Estimates for ideal, clean interfaces

[ML-r2SCAN+rVV10] rhombohedral NaLuS2 (10-14) covered by monoclinic ZrTe3 (001) (remark: this method failed a lab check: work of separation): work of separation = 0.4 J/m^2
[ML-r2SCAN+rVV10] Ta-terminated Ta2B (001) (CuAl2 type)/Pt (001) interface (remark: this method has passed no lab check, and failed one on pairs that react): work of separation = 6.32 J/m^2
[ML-r2SCAN+rVV10] SiO2 (001) (I-42d) covered by WC-type ZrTe (10-11) (remark: this method failed a lab check: work of separation): work of separation = 2.45 J/m^2
[ML-r2SCAN+rVV10] Pm-3m FeNi3(110) on Aea2 Si2CN4(100) (remark: this method failed a lab check: work of separation): work of separation = 1.92 J/m^2
[ML-r2SCAN+rVV10] cubic MgPd (110) covered by AlB2-type YSi2 (11-20): work of separation = 1.89 J/m^2
[ML-r2SCAN+rVV10] orthorhombic InPO4 (001) covered by hexagonal TaS2 (0001) (remark: this method failed a lab check: work of separation): work of separation = 0.54 J/m^2
[ML-r2SCAN+rVV10] δ-Ni2Si (001) covered by cubic Mo3Ga (100): work of separation = 4.71 J/m^2
[ML-r2SCAN+rVV10] Fddd TiSi2(111) on Pm-3m HoMg(100): work of separation = 2.97 J/m^2